# A fitted model's guesses for real and hypothetical materials

ML-DFT (r2SCAN) predicts that DyPdIn in No. 189 has a real relative permittivity (n² − k²) at 633 nm of 1.2.
ML-r2SCAN with HSE06 band edges gives C49-TiSi2 on AlGaN2(000-1) (remark: this method failed a lab check) a p-type Schottky barrier of 2.90 eV.